Estimates, from a fitted model

For each compound: ML-estimated modulus of rigidity [GPa]; ML-estimated formation enthalpy [eV/atom]; ML-estimated average atomic volume [Å³ per atom]; ML-estimated Young modulus [GPa]
Mg2SiH2O5, 44.0 -2.6 9.93 110
Ti3Si0.81Ge0.19C2, 139 -0.9 12.03 330
Cu(RbO)2, 14.3 -1.2 20.8 39.5
BeGe, 54 0.02 14.01 129
Fe2AlGa2, 61 -0.24 13.58 159
ZnF1.6Li0.4, 26.3 -2.4 11.57 69
Au4C, 28.1 0.46 16.20 78
Sn3PtPb2O7, 40.8 -1.5 15.52 101
SrHo2Al2O7, 111 -3.7 11.20 268
CdBi, 13.2 0.01 30.1 35.5
SrAl2Bi2O7, 32.3 -2.5 15.64 86
Nb0.4Ga0.6, 86 -0.35 16.25 221
BrF, 6.0 -0.58 21.9 15.4
PrHg2, 26.9 -0.56 24.8 72
Rb2Zn2Si8O19, 29.9 -2.9 14.53 76
Ta3Ti2Al4, 81 -0.34 16.54 210
Ni4Co9.6Sn2.4, 71 -0.08 12.27 189
Nb2AlO (P63/mmc, hexagonal), 86 -1.3 13.96 228
RhSb0.22As0.78O4, 53 -1.3 11.78 136
BiCoS3, 25.2 -0.40 20.5 63
NbSi1.96Ga0.04, 148 -0.54 14.60 349
Al0.8Ni6.32W0.8272Mo0.0528, 91 -0.20 11.49 245
ZnBNi2Sb2 (F-43m, cubic), 51 -0.21 15.53 131
C0.95N0.05, 92 0.05 9.03 220
Nb3Ir0.8Pd0.2, 98 -0.34 16.96 271
CoI3, 8.1 -0.26 33.9 21.3
ScI3, 9.2 -1.4 38.3 23.5
Si0.8Fe6.32Rh0.044W0.836, 86 -0.10 11.96 226
Ca2HfO6Si, 101 -3.6 11.45 250
Gd5Si1.3Ge2.7, 42.9 -0.9 24.5 105
Sr4Ru3Nb2O14, 61 -2.5 12.51 161
Rb2Cu6O7, 24.2 -1.0 15.34 64